Surrogate-model predictions

According to estimated r2SCAN+rVV10, molybdenum(111)/bismuth oxytelluride (101) (remark: this method failed a lab check: work of separation) has a work of separation of 2.59 J m⁻².
At the estimated r2SCAN+rVV10 level, Fd-3m C(110) on P21/m TiS3(001) shows a work of separation of 1.18 J m⁻².
According to estimated r2SCAN+rVV10, ZrNi$_3$(10$\bar{1}$1)/Ba$_2$ZnAs$_2$(110) (remark: this method failed a lab check: work of separation) has a work of separation of 1.59 J m⁻².
According to estimated r2SCAN+rVV10, SrPd$_2$(111)/pentamolybdenum trisilicide (110) has a work of separation of 2.53 J m⁻².